Estimates for ideal, clean interfaces

## Pm-3m MgAu(100) on F-43m ZnSe(100)
surrogate r2SCAN+rVV10 results
remark: this method failed a lab check: work of separation
work per unit area to separate the interface into two free surfaces: 1.2 J/m^2

## I4/mmm NbGa3(101) on Pm-3m Ni3Ge(100)
surrogate r2SCAN+rVV10 results
work per unit area to separate the interface into two free surfaces: 4.2 J/m^2